Surrogate-model predictions

crystal, theory, remark, work of interfacial separation [J/m2]
Mo3Si(110) (Pm-3n) on IrSb3(110) (Im-3), surrogate r2SCAN+rVV10, this method failed a lab check: work of separation, 3.34
Be(10-10) (P63/mmc) on Ti(0001) (P63/mmc), surrogate r2SCAN+rVV10, -, 4.23
CuTe(001) (Pmmn) on YScO3(100) (Pnma), surrogate r2SCAN+rVV10, this method failed a lab check: work of separation, 0.39
Fm-3m InTe(111) on Pm-3m MgPd(110), surrogate r2SCAN+rVV10, -, 1.41
GaSb(110) (F-43m) on Sc2Se3(001) (Fddd), surrogate r2SCAN+rVV10, -, 0.37
Sr3As4(110) (Fdd2) on PtAs2(100) (Pa-3), surrogate r2SCAN+rVV10, -, 1.27
Ni3Si(100) (Pm-3m) on CaGeN2(001) (I-42d), surrogate r2SCAN+rVV10, this method failed a lab check: work of separation, 3
YGe(010) (Cmcm) on NbB(001) (Cmcm), surrogate r2SCAN+rVV10, -, 3.21
Rh2P(111) (Fm-3m) on Sn(101) (I41/amd), surrogate r2SCAN+rVV10, -, 2.25
P-31c Ti6O(10-10) on I4/mcm Co2B(101), surrogate r2SCAN+rVV10, -, 4.89
P63/mmc Na3As(10-10) on Pnma SrZnO2(101), surrogate r2SCAN+rVV10, -, 1.04
Fd-3m SrPd2(110) on Pnma LaRhO3(001), surrogate r2SCAN+rVV10, this method failed a lab check: work of separation, 2.25
TbHg(110) (Pm-3m) on ZrTe2(0001) (P-3m1), surrogate r2SCAN+rVV10, -, 1.31
Pnma La2TiO5(100) on P4/nmm LaCuOSe(102), surrogate r2SCAN+rVV10, -, 1.46
W(110) (Pm-3n) on NbSb2(10-1) (C2/m), surrogate r2SCAN+rVV10, -, 2.59
AlAs(100) (F-43m) on Si(111) (Fd-3m), surrogate r2SCAN+rVV10, -, 1.81
Cmcm NbB(010) on Im-3m Ta(100), surrogate r2SCAN+rVV10, -, 6.89
P-3m1 Co2AlSi2(01-11) on Fd-3m LaPt2(111), surrogate r2SCAN+rVV10, -, 2.84
P63/mmc Co(0001) on Pnnm PtGe2(101), surrogate r2SCAN+rVV10, -, 2.94
RuAl(111) (Pm-3m) on Ta2C(0001) (P-3m1), surrogate r2SCAN+rVV10, -, 5.38
LiPb(11-20) (R-3m) on ZrTe5(010) (Cmcm), surrogate r2SCAN+rVV10, -, 0.5
Pm-3m TiIr3(111) on P42/mnm MoO2(100), surrogate r2SCAN+rVV10, -, 2.72
MnPt(001) (P4/mmm) on LiF(100) (Fm-3m), surrogate r2SCAN+rVV10, this method failed a lab check: work of separation, 0.75
Nb4N5(001) (I4/m) on Mo3B2(100) (P4/mbm), surrogate r2SCAN+rVV10, -, 3.07